# Learned estimates of DFT results for real and hypothetical materials (not first-principles results)

[ML-r2SCAN] monoclinic intermetallic Ni2Fe2Bi (space group C2/m, #12): elastic constant (C12) = 92 GPa